compound, space group, system, functional, remark, result
Zn6Nb9Zr3C2, #12, -, ML-DFT (r2SCAN), -, predicted band gap E_g 0.00 eV
Zn4VCa, #216, -, ML-DFT (r2SCAN), -, incompressibility 77 GPa
tin diselenide (SnSe2), #164, "(0001) facet, from the bulk band edges", ML-r2SCAN+rVV10, -, E_vac − E_VBM 6.30 eV
CuTe (001) contact on ZnGa2O4 (100), -, -, ML-r2SCAN+rVV10 with HSE06 band edges, this method failed a lab check, n-type barrier height 0.50 eV
strontium selenate (SrSeO4), #60, -, ML-r2SCAN+rVV10, -, conduction-band effective mass 0.61 m_e
Ga4Pd6La, #187, -, ML-DFT (r2SCAN), -, resistivity ρ at 300 K 31.8 uOhm cm
ZrGeO3, #148, -, ML-DFT (r2SCAN), -, m_h* 0.70 m_e
Y2Mn4Si4Pd3Au2, #164, -, ML-DFT (r2SCAN), -, shear modulus G 46.7 GPa